Surrogate-model predictions

| formula | case | theory | remark | E(+6/+4) - E<sub>VBM</sub> [eV] |
|---|---|---|---|---|
| ferroelectric orthorhombic HfO<sub>2</sub> | defect pair of substitutional nitrogen on the oxygen site and substitutional phosphorus on the hafnium site | ML-predicted DFT-HSE06 | shallow levels aren't counted | 0.94 |